monoclinic Ba₂Ca₄FeTe₆Mo₃O₄(011) surface in Pc, no. 7 by ML-r2SCAN -> estimated gap at face 0.33 eV
Sr4BaTe5 in I4/mmm, (112) surface by ML-r2SCAN+rVV10 -> estimated gap at face 1.92 eV
orthorhombic AsVO₅(001) surface in P2₁2₁2₁, no. 19 by ML-r2SCAN -> estimated gap at face 2.06 eV
monoclinic MgNi₄O₅(201̄) surface in C2/m, no. 12 by ML-r2SCAN+U -> estimated gap at face 2.93 eV
hexagonal Nd₃FeGaTe₇(101̄0) surface in P6₃, no. 173 by ML-r2SCAN (remark: 4f levels left out) -> estimated gap at face 0.48 eV
BaNd2NiO5 in Immm, (100) surface by ML-r2SCAN+U (remark: 4f levels left out) -> estimated gap at face 2.48 eV
SrFeBiF in P4/nmm, (101) surface by ML-r2SCAN+rVV10 -> estimated gap at face 0.21 eV
triclinic Li₃ScP₂PtS₉(011) surface in P1̄, no. 2 by ML-r2SCAN -> estimated gap at face 1.70 eV
tetragonal FeSc(AsO₄)₂(100) surface in I4̄m2, no. 119 by ML-r2SCAN+U -> estimated gap at face 2.37 eV
trigonal Ga₂V₂S₅(011̄1) surface in P3̄m1, no. 164 by ML-r2SCAN+rVV10 -> estimated gap at face 0.43 eV
cubic Cs₂NiH₆(331) surface in Fm3̄m, no. 225 by ML-r2SCAN -> estimated gap at face 3.42 eV
orthorhombic Ca₃Se₂S(130) surface in Immm, no. 71 by ML-r2SCAN+rVV10 -> estimated gap at face 2.52 eV
InGa7P8 in F-43m, (100) surface by ML-r2SCAN+rVV10 -> estimated gap at face 1.36 eV
rhombohedral GaSc₇O₁₂(0001) surface in R3̄, no. 148 by ML-r2SCAN -> estimated gap at face 4.19 eV
monoclinic Sr₃Sc₂P₄(101̄) surface in C2/c, no. 15 by ML-r2SCAN -> estimated gap at face 1.46 eV
monoclinic CsSb₂(100) surface in C2/m, no. 12 by ML-r2SCAN+rVV10 -> estimated gap at face 0.67 eV